Estimates for ideal, clean interfaces

## CoAl(110) bonded to B-ended aluminium diboride-type MgB2(10−14)
ML-predicted r2SCAN+rVV10 results
remark: this method has passed no lab check, and failed one on pairs that react
separation work: 2.5 J/m²

## Zn(0001) bonded to C40-type TaSi2(10−11)
ML-predicted r2SCAN+rVV10 results
remark: this method has passed no lab check, and failed one on pairs that react
separation work: 2.1 J/m²

## Pnma Cr3C2(001) on Pm-3m LaZn(110)
ML-predicted r2SCAN+rVV10 results
ideal work of separation (W_sep): 3.2 J/m²

## Ta2Si(211) grown on WSi2(001)
ML-predicted r2SCAN+rVV10 results
ideal work of separation (W_sep): 3.9 J/m²